Machine-learning estimates, not calculations

compound	space group	system	method	remark	result
ZB GaAs	-	V_As vacancy beside phosphorus replacing a gallium atom	ML-HSE06	-	neutral complex dissociation energy 1.64 eV
rutile SnO2	P42/mnm	Sb_Sn-Ti_Sn pair	ML-estimated HSE06	-	complex binding energy for total charge +1 0.08 eV
diamond cubic Si	-	interstitial Co beside Pt at a Si site	surrogate HSE06	-	charge-conserving binding energy for Pt_Si(-1) + Co_i(+1) → Pt_Si–Co_i(0) 0.99 eV
4H-SiC	-	As at a C site paired with N in place of one Si atom	surrogate HSE06	shallow levels aren't counted	ε(+2/+1) − E_V 1.18 eV
polar orthorhombic HfO2	-	boron at a hafnium site paired with tantalum at a hafnium site	ML-HSE06	-	binding energy (attraction positive) for B_Hf(-1) + Ta_Hf(0) → B_Hf–Ta_Hf(-1) 0.3 eV
w-AlN	-	nearest-neighbour pair of substitutional O on the N site and Mn occupying one Al site	ML-HSE06	shallow levels aren't counted	E(+1/0) − E_VBM 1.54 eV
zinc-blende BN	-	cadmium in place of one boron atom paired with a silicon atom occupying a boron site	surrogate HSE06	-	complex binding energy for total charge +1 0.13 eV
monoclinic ZrO2	-	Ag_Zr-F_O complex	ML-estimated HSE06	-	binding energy (positive if they attract) (Ag_Zr(-3) + F_O(+1) → Ag_Zr–F_O(-2)) 1.21 eV
beta-Ga2O3	C2/m	carbon replacing an oxygen atom paired with lanthanum replacing a gallium atom	ML-estimated HSE06	-	binding energy (positive if they attract) (C_O(+2) + La_Ga(0) → C_O–La_Ga(+2)) 0.35 eV
diamond	-	empty C lattice site directly beside the Ge-on-C substitution	ML-estimated HSE06	shallow levels aren't counted	-1/-2 level relative to the VBM 3.04 eV
quartz-type GeO2	-	Li on Ge's site next to interstitial K	ML-estimated HSE06	-	Fermi-level-dependent binding energy at the host's own trapped hole's level 0.18 eV
ZnTe	F-43m	interstitially diffusing Lu in the +3 charge state, zinc-blende	ML-estimated r2SCAN	-	migration barrier 1.33 eV
anatase TiO2	I41/amd	Fe on Ti's site next to interstitial vanadium (V, which isn't a vacancy)	ML-HSE	-	pairing energy for Fe_Ti′ + vanadiumᵢ•• → (Fe_Ti-vanadiumᵢ)• (positive = bound) 0.54 eV
bixbyite In2O3	-	P_O substitutional defect adjacent to a vacant O site	surrogate HSE06	-	energy gain upon P_O(+5) + v_O(+2) → P_O–v_O(+7) -2.29 eV
SiO2	P3221	Cu interstitial in charge state 0, α-quartz	surrogate r2SCAN	-	migration barrier 0.13 eV
α-Al2O3	R-3c	Ge_Al-Sn_Al pair	ML-HSE06	-	binding energy of the -2 complex 0.09 eV
Si3N4	P63/m	+3 state of substitutional I on the N sublattice diffusing with a N vacancy, β-phase	ML-estimated r2SCAN	-	kinetic barrier to long-range diffusion 4.9 eV
Ge	-	interstitial Mn carrying total charge +3, diamond-cubic	ML-HSE06	-	rate-limiting migration barrier 0.66 eV
hafnon (HfSiO4)	-	chlorine replacing an oxygen atom paired with interstitial manganese	ML-predicted HSE06	shallow levels aren't counted	thermodynamic charge transition level (+4/+3) from the valence band 1.36 eV
wurtzite GaN	-	Ca_Ga substitution next to Hf substituting for Ga	surrogate HSE06	shallow levels aren't counted	charge transition level (+1/0) below the conduction band minimum 3.05 eV